Formula; Method; Remark; Unrelaxed work of separation [J/m²]
crystalline TiMo on amorphous Al2O3 with 2 O/nm² between them; ML-r2SCAN; a learned potential made the glass; 2.97
TiZn electrode on amorphous SiO₂; ML-r2SCAN; a learned potential made the glass; 1.09
SiTa electrode on amorphous HfSiO₄; ML-r2SCAN; a learned potential made the glass; 0.95
Ni₃Ga electrode on amorphous Al₂O₃, with 4.5 interfacial O atoms per nm²; ML-r2SCAN; a learned potential made the glass; 2.20
AlTc electrode on amorphous Al₂O₃, with 7 interfacial O atoms per nm²; ML-r2SCAN; a learned potential made the glass; 2.62
crystalline Ag₃Ti electrode on amorphous Al₂O₃, with 4.5 interfacial O atoms per nm²; ML-r2SCAN; a learned potential made the glass; 2.80
Be3Pt on amorphous HfSiO4; ML-r2SCAN; a learned potential made the glass; 2.37
BaGa electrode on amorphous HfSiO₄, with 4.5 interfacial O atoms per nm²; ML-r2SCAN; a learned potential made the glass; 2.11
MoW electrode on amorphous HfSiO₄, with 7 interfacial O atoms per nm²; ML-r2SCAN; a learned potential made the glass; 1.49
MnSi₃ electrode on amorphous ZrO₂, with 2 interfacial O atoms per nm²; ML-r2SCAN; a learned potential made the glass; 2.67
largely disordered Al₃Pt electrode on amorphous SiO₂; ML-r2SCAN; a learned potential made the glass; 1.22
crystalline CrMo electrode on amorphous HfO₂, with 7 interfacial O atoms per nm²; ML-r2SCAN; a learned potential made the glass; 2.40
Sn₃Zn electrode on amorphous Al₂O₃, with 7 interfacial O atoms per nm²; ML-r2SCAN; a learned potential made the glass; 2.39
crystalline HfC electrode on amorphous HfSiO₄, with 4.5 interfacial O atoms per nm²; ML-r2SCAN; a learned potential made the glass; 2.23
Cr₃Nb electrode on amorphous SiO₂; ML-r2SCAN; a learned potential made the glass; 1.96
crystalline Mo₃NbN₄ electrode on amorphous Al₂O₃; ML-r2SCAN; a learned potential made the glass; 1.53
Ti₃Ir electrode on amorphous HfO₂, with 7 interfacial O atoms per nm²; ML-r2SCAN; a learned potential made the glass; 3.83
Fe₃Zn electrode on amorphous HfO₂; ML-r2SCAN; a learned potential made the glass; 1.44
ReSi₃ electrode on amorphous HfO₂; ML-r2SCAN; a learned potential made the glass; 1.85
PdW electrode on amorphous HfO₂; ML-r2SCAN; a learned potential made the glass; 1.56
Ni₃Fe electrode on amorphous Al₂O₃, with 7 interfacial O atoms per nm²; ML-r2SCAN; a learned potential made the glass; 2.19
Be₃Fe electrode on amorphous Al₂O₃, with 2 interfacial O atoms per nm²; ML-r2SCAN; a learned potential made the glass; 2.81
SrV electrode on amorphous HfO₂, with 4.5 interfacial O atoms per nm²; ML-r2SCAN; a learned potential made the glass; 2.87
TaNi on amorphous Al2O3; ML-r2SCAN; a learned potential made the glass; 2.38